Approximate values from a learned model for known or invented materials (not simulated directly).

Within ML-r²SCAN+rVV10, orthorhombic AgMg2GaS4 (Pmn21) is found to have an estimated band gap Eg of 2.8 eV.
The neutral point defect V_{O} in cubic Ag2Os2O7 (Fd-3m) (under oxygen-rich conditions) was studied in ML-r2SCAN, where its defect formation energy equals 1.1 eV.
Within ML-r2SCAN, rhombohedral KLi3Ti2F12 (R-3c) is found to have an effective hole mass of 12 m_e.
triclinic Mg3Be2Zn3Te8 (P1) was studied in ML-r2SCAN, where its effective hole mass equals 0.7 m_e.
Within ML-r²SCAN+U+rVV10, the (100) surface of MnFe2(PO4)3 (C2/c) is found to have an ionization energy of 7.7 eV.
monoclinic MgMn(AsO4)(OH) (P21) was studied in ML-r²SCAN+U, where its estimated band gap Eg equals 2.4 eV.
Within ML-r²SCAN+rVV10, CsPuTe2 (R-3m) is found to have an effective hole mass of 0.8 m_e.
The (110) surface of tetragonal Co3Rh4Si (I4/mmm) was studied in ML-r2SCAN, where its surface energy equals 2.2 J/m2.
Within ML-HSE06, rhombohedral Zn2SeS (R3m) is found to have a clamped-ion dielectric permittivity ε(∞) of 5.6.
Within ML-r2SCAN, the (010) surface of Zr2Ni3Si5 (Ibam) is found to have a surface energy of 1.6 J/m2.
Within ML-r2SCAN, triclinic SiTaVO4N2 (P-1) is found to have a bulk modulus B0 of 208 GPa.
Within ML-HSE06, monoclinic BaIr2SnSb (P21/m) is found to have an estimated band gap Eg of 0.0 eV.